Estimated by a model fitted to DFT

m-HfO₂, Zr on the Hf site next to an interstitial Ni atom | surrogate HSE06 | binding energy (positive if they attract) (Zr_Hf(0) + Ni_i(+1) → Zr_Hf–Ni_i(+1)) 0.04 eV
low quartz (SiO₂), Ba on the Si site next to F on the O site | surrogate HSE06 | binding energy (positive if they attract) (Ba_Si(-1) + F_O(+1) → Ba_Si–F_O(0)) 3.51 eV
baddeleyite (ZrO₂), Ti on the Zr site next to W on the Zr site | ML-predicted HSE06 | binding energy (positive if they attract) (Ti_Zr(0) + W_Zr(0) → Ti_Zr–W_Zr(0)) 0.16 eV
HfZrO4 (Pc), La on Hf's site next to interstitial O, an ordered alloy | ML-predicted HSE06 | binding energy (positive if they attract) (Fermi level at the host's own trapped hole's level) 0.56 eV